Approximate values: calculated results with some random noise added.

Question: For S for Si in the film (site 2, with 3 Ti and 3 Si as neighbours) at a contact of amorphous Ti0.50Si0.50 on Si, wide sample 1, what is the change in electron barrier height (ΔΦB,n) in approximate r²SCAN (VASP, unrelaxed)? Answer: about 0.02 eV.
What does approximate r²SCAN (VASP, relaxed) give for the change in electron barrier height (ΔΦB,n) of Sb at film void site 1 (neighbors Ti ×4, Si ×5) in a-Ti0.50Si0.50/Si contact stack sample #23? -0.01 eV.
Checked the approximate HSE06+SOC change in electron barrier height (ΔΦB,n) for the As-on-Si defect in atomic layer 3 (site 4, next to 4 Si atoms) of the Si/amorphous Ti0.50Si0.50 junction, sample 26 and got -0.33 eV.
System: the P-on-Si defect in atomic layer 2 (site 4, next to 4 Si atoms) of the Si/amorphous Pt0.50Si0.50 junction, sample 2; functional: approximate r²SCAN (Ansatz, on VASP's structure, spin orbit: False); change in electron barrier height (ΔΦB,n): about -0.62 eV.
Next is In for Si in plane 4 (site 1, with 4 Si as neighbours) at a contact of amorphous Ti0.50Si0.50 on Si, sample 11, where approximate r²SCAN (VASP, relaxed, k points: 4, spin orbit: False) puts the change in electron barrier height (ΔΦB,n) at about 0.3 eV.
Here the change in electron barrier height (ΔΦB,n) for the C-on-Si defect in atomic layer 3 (site 2, next to 4 Si atoms) of the Si/amorphous Ti0.50Si0.50 junction, sample 26 is given by approximate r²SCAN (Ansatz, unrelaxed, k points: 4) as about 0.13 eV.
Within the approximate HSE06+SOC approximation, the change in electron barrier height (ΔΦB,n) for the As-doped a-Ti0.33Si0.67/Si contact (sample 1, dopant on Si site 12 in the film, coordination 4 Ti + 4 Si) takes the value about 0.0 eV.
What does approximate r²SCAN (VASP, unrelaxed, k points: 4) give for the change in electron barrier height (ΔΦB,n) of the Si0.5Ge0.5/amorphous Ti0.62(Si,Ge)0.38 interface (sample 1) with C in place of Si at site 2 of layer 3 (neighboring atoms: 2 Ge and 2 Si)? about 0.0 eV.
Here the change in electron barrier height (ΔΦB,n) for S in a void of the film (site 1, with 2 Ti and 3 Si as neighbours) at a contact of amorphous Ti0.50Si0.50 on Si, sample 11 is given by approximate r²SCAN (VASP, relaxed) as about 0.03 eV.
The approximate HSE06+SOC number for the change in electron barrier height (ΔΦB,n) of the Al-on-Si defect in atomic layer 5 (site 2, next to 4 Si atoms) of the Si/amorphous Ti0.50Si0.50 junction, sample 20 is about 1.12 eV.
For a system consisting of As_Ge on the film side of the a-Ti0.50(Si,Ge)0.50/Si0.5Ge0.5 interface (site 6, coordinated by 5 Ti and 2 Si, sample 6), the approximate r²SCAN (VASP, unrelaxed, k points: 2) change in electron barrier height (ΔΦB,n) is 0.0 eV.
Note on the P-on-Ge defect in atomic layer 2 (site 1, next to 4 Ge atoms) of the Ge/amorphous Ni0.50Ge0.50 junction, sample 3: change in electron barrier height (ΔΦB,n) with approximate r²SCAN (VASP, relaxed) is about -0.19 eV.
With exchange and correlation described by approximate HSE06+SOC, the change in electron barrier height (ΔΦB,n) for the Sb-doped a-Mo0.33Si0.67/Si contact (sample 2, dopant on Si site 9 in the film, coordination 6 Mo + 2 Si) is 0.12 eV.
For S at film void site 2 (neighbors Ti ×1, Si ×4) in a-Ti0.50Si0.50/Si contact stack sample #1, the approximate r²SCAN (VASP, relaxed, force limit: 0.02, k points: 4) change in electron barrier height (ΔΦB,n) is about -0.1 eV.
Entry for the As impurity occupying Si site 1 in layer 5 of an amorphous Ti0.50(Si,Ge)0.50 contact to Si0.5Ge0.5 (1 Ge and 3 Si neighbors, wide sample 2): approximate r²SCAN (VASP, relaxed) change in electron barrier height (ΔΦB,n) = -0.48 eV.
With the approximate HSE06 (VASP, unrelaxed) functional, the change in electron barrier height (ΔΦB,n) for C for Si in the film (site 7, with 7 Ti and 2 Si as neighbours) at a contact of amorphous Ti0.62Si0.38 on Si, sample 1 works out to about 0.1 eV.
Note that the approximate r²SCAN (VASP, relaxed) change in electron barrier height (ΔΦB,n) for the B-on-Si defect in atomic layer 3 (site 2, next to 4 Si atoms) of the Si/amorphous Ti0.33Si0.67 junction, sample 3 is about 0.6 eV.
